Rough figures, taken from calculations and perturbed at random

Compound  Space group  System  Method  Remark  Result
wurtzite GaN  P63mc  As on N's site next to B on Ga's site  approximate hybrid DFT (HSE06)  -  pairing energy for As_N[0] + B_Ga[0] ⇌ (As_N-B_Ga)[0] (positive = bound) 0.93 eV
HfO2  Pca21  C on O's site next to Zr on Hf's site  approximate hybrid DFT (HSE06)  -  pairing energy for Fermi energy at the conduction band edge (positive = bound) -0.32 eV
beta-Ga2O3  -  Ti_Ga–Zn_Ga complex  approximate hybrid DFT (HSE06)  -  pairing energy for Ti_Ga[+1] + Zn_Ga[+1] ⇌ (Ti_Ga-Zn_Ga)[+2] (positive = bound) -0.23 eV
low quartz (SiO2)  -  Al_Si–Ge_Si complex  approximate hybrid DFT (HSE06)  -  pairing energy for Al_Si[0] + Ge_Si[0] ⇌ (Al_Si-Ge_Si)[0] (positive = bound) 0.55 eV
diamond cubic Si  -  Ge_Si–Va_Si complex  approximate hybrid DFT (HSE06)  -  pairing energy for Ge_Si[0] + Va_Si[+2] ⇌ (Ge_Si-Va_Si)[+2] (positive = bound) 0.74 eV
baddeleyite (ZrO2)  -  Ge_Zr–Hf_Zr complex  approximate hybrid DFT (HSE06)  -  pairing energy for Ge_Zr[0] + Hf_Zr[0] ⇌ (Ge_Zr-Hf_Zr)[0] (positive = bound) -0.03 eV
alpha-Al2O3  R-3c, rhombohedral  Mg_Al–Mg_Al complex  approximate hybrid DFT (HSE06)  the host may rearrange around Mg_Al–Mg_Al(+2)  pairing energy for Mg_Al[+1] + Mg_Al[+1] ⇌ (Mg_Al-Mg_Al)[+2] (positive = bound) 0.2 eV